formula & symmetry & functional & predicted band gap [eV] \\
\hline
Cs2Zn3SiP4 & C222, #21 & ML-r2SCANh & 1.29 \\